Estimates, from a fitted model

Answer: the room-temperature ML-estimated melting point T_m of Cd<sub>3</sub>S<sub>2</sub>Cl<sub>2</sub> is 973 K.